amorphous germanium-selenium-sulfur (25 at.% Ge, 35 at.% Se and 40 at.% S) | ML-r2SCAN+rVV10 (remark: a learned potential made the glass) | formation energy -0.19 eV/atom
a-Hf<sub>29.4</sub>Mg<sub>5.1</sub>Sr<sub>1.8</sub>O<sub>59.9</sub>N<sub>3.8</sub> | ML-r2SCAN+rVV10 (remark: a learned potential made the glass) | formation energy -3.51 eV/atom